Throughout this document, values are a machine-learned model's estimates of what the named functional would produce, not calculations or measurements. Some random noise has been added.

When the C_i–Co_Si complex in diamond cubic silicon (Fd-3m) is treated with ML-HSE06, the E_bind (neutral pair from neutral constituents, > 0 is attractive) is about 2.0 eV.
Using ML-HSE06, we find that the binding energy of the complex (energy released on pairing) for neutral pair from neutral constituents for a substitutional H impurity adjacent to a substitutional Co impurity in elemental silicon-I is 1.51 eV.
Q: What is the ML-r2SCAN interfacial segregation energy (energy at the preferred interface site, taking the semiconductor interior as zero) for one Al atom in place of a host Ge atom at the buried interface of HfSi-covered Ge(110) (remark: an idealized interface)? A: -0.7 eV.
Here the binding energy for neutral pair from neutral constituents (positive if bound) for the complex formed by a substitutional Mo dopant and Co in an interstitial position in α-Ge is given by ML-HSE06 as 1.5 eV.
With exchange and correlation described by ML-HSE06, the binding energy (positive if they attract) (between neutral defects) for the B-Na pair (B_i–Na_Si) in diamond cubic Si is 4.8 eV.
In the ML-HSE06 description of 1L-WSe2 containing one Mo atom in place of a host W atom and an adsorbed Pd atom as nearest neighbours, the neutral-pair binding energy is 1.52 eV.
Using ML-HSE06, we find that the binding energy (positive if they attract) (between neutral defects) for a Hf_Ge-Zn_Si pair in zinc-blende SiGe (chemically ordered alloy) is 0.93 eV.
